amorphous aluminum yttrium zirconium silicon oxide (Al$_{0.65}$Y$_{0.17}$Zr$_{0.15}$Si$_{0.03}$O$_{1.59}$); ML-DFT (r2SCAN) (remark: a learned potential made the glass); static relative permittivity ε$_r$: 12.2
amorphous W$_{27.2}$Al$_{2.1}$La$_{1.2}$O$_{34.7}$N$_{34.7}$; ML-DFT (r2SCAN) (remark: a learned potential made the glass); static relative permittivity ε$_r$: 17.9
amorphous Se-Sc (43 at.% Sc, balance Se); ML-DFT (r2SCAN) (remark: a learned potential made the glass); static relative permittivity ε$_r$: 19.2
amorphous Zr$_{22.16}$Si$_{14.03}$B$_{0.74}$O$_{42.26}$N$_{20.81}$; ML-DFT (r2SCAN) (remark: a learned potential made the glass); static relative permittivity ε$_r$: 17.5
amorphous Si$_{29.8}$La$_{10.5}$O$_{28.7}$N$_{31.1}$; ML-DFT (r2SCAN) (remark: a learned potential made the glass); static relative permittivity ε$_r$: 12.4
amorphous Ta$_{27.6}$Sr$_{11.3}$O$_{22.6}$N$_{38.5}$; ML-DFT (r2SCAN) (remark: a learned potential made the glass); static relative permittivity ε$_r$: 20.1
amorphous Al$_{14.5}$Zr$_{13.7}$Si$_{10.9}$O$_{40.8}$N$_{20.1}$; ML-DFT (r2SCAN) (remark: a learned potential made the glass); static relative permittivity ε$_r$: 13.8
amorphous Al44Si35Ge16B5 oxynitride with 15% N; ML-DFT (r2SCAN) (remark: a learned potential made the glass); static relative permittivity ε$_r$: 6.92